Approximate values from a learned model

nickel containing dissolved hydrogen at 450 kelvin
functional: ML-r²SCAN
ΔG_seg (bulk → GB): -0.31 eV